Machine-learning estimates for known or invented materials (not first-principles results)

formula & symmetry & system & method & remark & result \\
\hline
interface of AlAs with MgS$_{0.25}$Se$_{0.4375}$Te$_{0.3125}$, strained to GaSb (001) & - & - & ML-HSE06+SOC & this method failed a lab check & valence band discontinuity ΔE$_v$ (positive if higher in AlAs) 0.99 eV \\
La3ErTe6 & P-1 & (02-3) surface & ML-r2SCAN+rVV10 & 4f levels left out & ionization potential 5.29 eV \\